Surrogate-model predictions

## diamond cubic Si, 1NN complex of Ge at a site normally held by Si with the K-on-Si substitution
ML-estimated HSE06 results
binding energy (Fermi level at the conduction band's bottom): 0.19 eV

## α-quartz SiO2, P substituting for Si next to Se substituting for O
ML-HSE06 results
charge-conserving binding energy for P_Si(+1) + Se_O(0) → P_Si–Se_O(+1): 0.36 eV

## C (space group Fd-3m), interstitial Cl with an extra Be atom between lattice sites as its nearest neighbour
ML-predicted HSE06 results
binding energy (positive if they attract) (Be_i(0) + Cl_i(-1) → Be_i–Cl_i(-1)): 1.73 eV

## beta-Si3N4 (space group P63/m), nearest-neighbour pair of the Sr_Si substitutional defect and the V_Si defect
estimated HSE06 results
remark: shallow levels aren't counted
-5/-6 level, VBM-referenced: 4.26 eV

## beta-Ga2O3 (space group C2/m), Lu on Ga's site next to Mo on Ga's site
estimated HSE06 results
remark: shallow levels aren't counted
transition level above valence band (+2/+1): 2.03 eV

## bulk hexagonal BN, nearest-neighbour configuration of one Li atom in place of a host B atom and the Ni_B substitutional defect
ML-predicted HSE06 results
remark: shallow levels aren't counted
-1/-2 level, VBM-referenced: 2.87 eV

## zinc-blende GaAs (space group F-43m), Si on Ga's site next to interstitial Cl
surrogate HSE06 results
binding energy (positive if they attract) (Fermi level at the valence band's top): -0.08 eV

## zinc-blende SiGe (space group F-43m), Ge vacancy and substitutional Sn on the Si site on neighbouring sites, an ordered alloy
ML-predicted HSE06 results
binding energy of the complex formed via Sn_Si(0) + v_Ge(-2) → Sn_Si–v_Ge(-2): 1.3 eV

## germanium, Al on Ge's site next to interstitial Cu
ML-estimated HSE06 results
binding energy of the pair in charge state 0: 0.42 eV

## SnO2 (space group P42/mnm), +1 state of interstitial Co, rutile
ML-predicted HSE06 results
energy barrier for diffusion (excluding formation): 0.58 eV

## α-Al2O3, B_Al-Zn_Al pair
estimated HSE06 results
remark: shallow levels aren't counted
ε(-1/-3) referenced to the valence band edge: 7.67 eV

## HfSiO4 (space group I41/amd), Sr on Hf's site next to Zn on Si's site
ML-estimated HSE06 results
remark: shallow levels aren't counted
transition level below conduction band (-2/-3): 5.02 eV

## bixbyite Sc2O3, first-neighbour pair formed by the Cl_i defect and interstitial Fe
estimated HSE06 results
remark: shallow levels aren't counted
0/-1 charge-state transition energy above the VBM: 4.37 eV

## ZnSe, interstitial C atom in charge state +2, zinc-blende
ML-estimated r2SCAN results
migration barrier: 0.99 eV

## HfZrO4 (space group Pc), Ta on Hf's site next to Zn on Hf's site, an ordered alloy
ML-HSE06 results
remark: shallow levels aren't counted
ε(-3/-5) − E_V: 5.38 eV

## wurtzite AlN, C at an interstitial site adjacent to Ga at a site normally held by Al
surrogate HSE06 results
binding energy (positive if they attract) (Ga_Al(0) + C_i(-1) → Ga_Al–C_i(-1)): 0.15 eV

## rutile GeO2, Nb atom occupying a Ge site paired with Sb on the Ge site
ML-estimated HSE06 results
energy released by the reaction Nb_Ge(+1) + Sb_Ge(+1) → Nb_Ge–Sb_Ge(+2): -0.29 eV

## cuprite Cu2O, Sc on the Cu sublattice with S on the O sublattice as its nearest neighbour
ML-HSE06 results
charge-conserving binding energy for S_O(0) + Sc_Cu(+2) → S_O–Sc_Cu(+2): -0.07 eV

## monoclinic HfO2, Nb_Hf-F_i complex
ML-HSE06 results
binding energy for Nb_Hf(+1) + F_i(0) → Nb_Hf–F_i(+1): -0.02 eV

## rock-salt MgO, complex of a C_Mg substitution and an extra, interstitial H atom
ML-predicted HSE06 results
binding energy for E_F pinned at the conduction band's bottom: 3.02 eV

## 4H-SiC, nearest-neighbour configuration of one Si atom in place of a host C atom and an interstitial Cu atom
ML-estimated HSE06 results
remark: shallow levels aren't counted
transition level above valence band (+1/0): 2.65 eV

## crystalline InGaZnO4, with Ga and Zn ordered in rows, Si in place of one O atom beside Sc replacing a Zn atom
ML-predicted HSE06 results
remark: shallow levels aren't counted
transition level for 0/-1 relative to the VBM: 2.22 eV

## MoS2, -1 state of the Al interstitial, bulk 2H
ML-estimated r2SCAN results
diffusion barrier: 1.32 eV

## bixbyite In2O3, Be_In-Na_In complex
surrogate HSE06 results
binding energy (Fermi level at the conduction band's bottom): -0.51 eV

## TiO2 (space group P42/mnm), interstitial Ru atom, q = 0, rutile
ML-r2SCAN results
long-range migration barrier: 1.32 eV

## sinoite (Si2N2O), nearest-neighbour configuration of Cl substituting for O and an empty O lattice site
surrogate HSE06 results
remark: shallow levels aren't counted
transition level above valence band (-1/-2): 6.1 eV

## zinc-blende ZnS (space group F-43m), Al_Zn-Ga_S pair
surrogate HSE06 results
binding energy of the complex formed via Al_Zn(+1) + Ga_S(-1) → Al_Zn–Ga_S(0): 0.84 eV

## rhombohedral YOF, interstitially diffusing Se carrying total charge +2
ML-r2SCAN results
migration barrier: 1.55 eV

## zinc-blende AlAs, extra, interstitial C atom beside a F_As substitution
ML-predicted HSE06 results
binding energy (attraction positive) for F_As(0) + C_i(-2) → F_As–C_i(-2): 2.09 eV

## wurtzite GaN (space group P63mc), single Ge atom replacing Ga in the first coordination shell of one Cr atom in an interstitial position
ML-HSE06 results
binding energy (attraction positive) for Ge_Ga(+1) + Cr_i(+3) → Ge_Ga–Cr_i(+4): -1.59 eV

## wurtzite ZnO, nearest-neighbour configuration of Ga on the O sublattice and Nb at a site normally held by Zn
estimated HSE06 results
complex binding energy, Ga_O(+3) + Nb_Zn(+3) → Ga_O–Nb_Zn(+6): -2.32 eV

## monoclinic ZrO2 (space group P21/c), Fe_Zr-C_i complex
ML-predicted HSE06 results
pair binding energy at total charge +3: 1.63 eV